Machine-learning estimates for known or invented materials

We ran ML-r²SCAN on the (013) orthorhombic La₃Mg₄Si₄ surface (Immm) and found that its γ_surf is 1.0 J/m2.